# Neural-network predictions (not first-principles results)

When the MgSe0.0625S0.9375–GaSb0.6875P0.3125 heterointerface grown on InAs0.125P0.875(001) is calculated with ML-HSE06 + spin-orbit coupling (remark: this method failed a lab check), the electron barrier from the first layer into the second is -0.42 eV.